# Output of a DFT surrogate for materials that may not exist (not simulated directly)

We ran ML-r2SCAN+rVV10 on KCaLaAl2Tl (space group P-62m) and found that its shear modulus is 18 GPa.